# Surrogate-model predictions

Calculations on the Rh (100) [Fm-3m]/Ba<sub>2</sub>ZnO<sub>3</sub> (001) [C2/c] interface with ML-r2SCAN+rVV10 (remark: this method failed a lab check) yield a work of separation of 1.41 J/m².
With ML-r2SCAN+U on a learned potential's paths, we obtain for V<sub>O</sub> migration in CrP<sub>5</sub>O<sub>15</sub> [Pc] (ion charge: -2, path: the easiest) a migration barrier of 0.92 eV.
Calculations on Zr<sub>6</sub>CoSe<sub>2</sub> (zirconium cobalt selenide) [P-62m] with ML-r²SCAN yield a plasma frequency of 3.16 eV.
With ML-r²SCAN, we obtain for the (0 1 -1) surface plane of Ba<sub>5</sub>Mo<sub>2</sub>Sb<sub>7</sub> (barium molybdenum antimonide) [P-1] (from the bulk band edges) an ionization potential of 3.19 eV.
Calculations on the (1 0 1) surface plane of Ba<sub>2</sub>Y<sub>3</sub>Te<sub>6</sub> (barium yttrium telluride) [I-42m] with ML-r2SCAN+rVV10 yield a work function of 3.37 eV.
With ML-r2SCAN+rVV10, we obtain for the Au (111) [Fm-3m]/MgO<sub>2</sub>H<sub>2</sub> (0001) [P-3m1] interface (remark: this method failed a lab check) a work of separation of 0.45 J/m².
Calculations on K9Sc3U6Ga2S20 [P-1] with ML-r2SCAN+rVV10 yield a mean electron mass of 1.30 electron masses.
Calculations on Au<sub>2</sub>BiP<sub>2</sub> (gold bismuth phosphide) [Cmcm] with ML-r²SCAN yield a plasma frequency of 5.20 eV.